Machine-learning estimates, not calculations

ML-predicted r2SCAN+rVV10 run on P21/c Pd7Se2(001) on P63/mmc Zr3Al3C5(0001) finished: work per unit area to separate the interface into two free surfaces = 3.41 J m-2
ML-predicted r2SCAN+rVV10 run on P4/mmm MnIr(110) on Fm-3m Co2MnAl(111) finished: work per unit area to separate the interface into two free surfaces = 4.61 J m-2
ML-predicted r2SCAN+rVV10 run on high-temperature BaSiO3(001) covered by monoclinic Ta2Te3(20-1) (remark: this method failed a lab check: work of separation) finished: work per unit area to separate the interface into two free surfaces = 0.34 J m-2
ML-predicted r2SCAN+rVV10 run on CsCl-type TbMg(110) covered by hexagonal Hf5Ge3(10-10) finished: work per unit area to separate the interface into two free surfaces = 2.74 J m-2